crystal & theory & remark & modulus of elasticity in tension [GPa] \\
\hline
a-Zr0.58Sr0.29Si0.13O1.71 & ML-r2SCAN+rVV10 & a learned potential made the glass & 94 \\
a-C0.48Si0.47O0.05 (2.501 g/cc) & ML-r2SCAN+rVV10 & a learned potential made the glass & 216 \\
amorphous silicon aluminum yttrium oxynitride (Al/(Si+Al+Y) = 0.26, Y/(Si+Al+Y) = 0.11, N/(N+O) = 0.5) & ML-r2SCAN+rVV10 & a learned potential made the glass & 163 \\
Ni0.66Sb0.17Sn0.17 metallic glass & ML-r2SCAN+rVV10 & a learned potential made the glass & 82 \\